amorphous SiO2-Ta2O5-GeO2-HfO2 (molar ratio 34.7:15.6:25.4:24.3)
functional: ML-r2SCAN+rVV10
remark: a learned potential made the glass
formation energy relative to the pure elements: -2.8 eV atom⁻¹

beta-ZrNBr, Ta(Zr) defect
functional: ML-r2SCAN+rVV10 with HSE06 band edges
remark: further charges may be stable
charge-state transition level (+/0) referenced to the VBM: 2.3 eV